LiCuZr2F11 (R-3m) by ML-r2SCAN (remark: without LO-TO splitting) => top zone-centre optical mode 641 cm⁻¹
LaMg3P3 (P63/mmc) by ML-r2SCAN => shear modulus μ 40.2 GPa
47.3HfO2·42.9ZrO2·9.9La2O3 glass by ML-r2SCAN+rVV10 (remark: a learned potential made the glass) => energy of formation from the elements -3.73 eV/atom
Y2Ca4C3Se (P21/m) by ML-r2SCAN => predicted band gap 0.00 eV